Properties predicted by machine learning (not calculations)

Formula  Space group  Functional  Remark  Result
Ca₂SiO₄(100) [Pnma]/KNdS₂(10-14) [R-3m] junction  -  ML-r2SCAN+rVV10 with HSE06 band edges  4f levels left out  band offset VBM(film) − VBM(substrate) -1.59 eV
(100) tetragonal CuRhVO₆ surface  P-42₁m, #113  ML-r2SCAN  -  γ_surf 0.85 J m-2